Machine-learning estimates, not calculations

formula	method	ideal work of separation (W$_{sep}$) [J/m2]
cesium hexachlorostannate (111) with a germanium monosulfide (100) overlayer	ML-estimated r2SCAN+rVV10	0.27
PtSn$_{2}$(110) with a trivanadium silicide (110) overlayer	ML-estimated r2SCAN+rVV10	3.06
barium molybdate (001) with a copper tantalum sulfide (100) overlayer	ML-estimated r2SCAN+rVV10	0.83
gadolinium niobate (22$\bar{1}$) with a Cu$_{2}$MgSiSe$_{4}$(010) overlayer	ML-estimated r2SCAN+rVV10	0.73